Surrogate-model predictions

According to ML-estimated r2SCAN+rVV10, cubic RbHgF<sub>3</sub>(110) with a hexagonal Zr<sub>5</sub>Si<sub>3</sub>(10-10) overlayer (remark: this method failed a lab check: work of separation) has an ideal work of separation (W<sub>sep</sub>) of 4.3 J m⁻².
According to ML-estimated r2SCAN+rVV10, I4/mmm TiGa3(101) on P21/c MoO2(100) has an ideal work of separation (W<sub>sep</sub>) of 2.3 J m⁻².
At the ML-estimated r2SCAN+rVV10 level, monoclinic Gd<sub>3</sub>BiO<sub>3</sub>(100) with a D03 LaMg<sub>3</sub>(100) overlayer (remark: this method failed a lab check: work of separation) shows an ideal work of separation (W<sub>sep</sub>) of 1.6 J m⁻².
According to ML-estimated r2SCAN+rVV10, orthorhombic SrSnO<sub>3</sub>(010) with a zinc-blende BN(100) overlayer has an ideal work of separation (W<sub>sep</sub>) of 3.1 J m⁻².